Estimates, from a fitted model

Table. ML-estimated isotropic shear modulus [GPa].
K0.9In0.1Cl = 8.6
Y0.1Sb1.9Te3 = 18.6
Fe2InO6Y = 73
ZrCoW = 67
Al2Er2Li2O11Ti2 = 86
Nb3S9Y = 34.0
TiNiIr [Fm-3m] = 103
AlCrNi2O7Sr2 = 63
Si12N5 = 77
Zr0.99Ni0.01C0.94 = 167
Li6N5Br4O = 10.3
GeS2Sb2 = 16.7
O7Tm2Zr2 = 93
CCo5Si [Cmc2_1] = 80
Cl6Cs3Tl = 5.2
Y0.96Pr0.04NiSi3 = 78
Au2CoF17La3 = 19.5
BeGa2O4 = 107
Cr2GeC0.95N0.05 = 83
Nd3.02Ca1.98Mg4 = 16.2
Mo0.25W0.75 = 153
Ti2AlC0.61N0.39 [P6_3/mmc] = 121
Ba2GaMg3O7 = 55
Mg2Ge0.49Sn0.5P0.01 = 39.0
Si0.9Ge0.1O2 = 41.7
InLaNi4Rb = 23.7
H2Ni2O5Si = 52
MgMnSb2 [I4/mmm] = 28.2
C4GaNb6Si [P6_3/mmc] = 130
Cu2GaMn = 42.7
TiB1.92Fe0.05 [P6/mmm] = 250
Nd2Ti0.15Zr1.85O7 = 86